Rough figures, taken from calculations and perturbed at random.

Result for Zr5Si3 on Si(110), with segregated Pt (remark: this method failed its lab check), approximate r2SCAN with HSE06 band edges level, hole barrier: 0.17 eV.
The short answer is that the approximate r2SCAN+rVV10 with HSE06 band edges hole barrier for monoclinic AlGa3N4 (010) [wurtzite (11-20)] with a tetragonal TaRu (110) overlayer (remark: this method failed a lab check: a barrier's change between two metals on one substrate) is about 2.08 eV.
The hole barrier for orthorhombic Si2CN4 (100) with a cubic MgPd (100) overlayer (remark: this method failed a lab check: a barrier's change between two metals on one substrate), according to approximate r2SCAN+rVV10 with HSE06 band edges, is 2.55 eV.
For the hole barrier for the Ta2Si/GaSb (110) interface (remark: this method failed its lab check), the approximate r2SCAN with HSE06 band edges value is -0.3 eV.
The value we adopt for the approximate r2SCAN with HSE06 band edges hole barrier of the LaRh2/4H-SiC (0001) interface (remark: this method failed its lab check) is about 1.29 eV.
If you need the hole barrier for orthorhombic Mg2PN3 (100) with a cubic YAg (100) overlayer (remark: this method failed a lab check: a barrier's change between two metals on one substrate), approximate r2SCAN+rVV10 with HSE06 band edges gives about 3.3 eV.
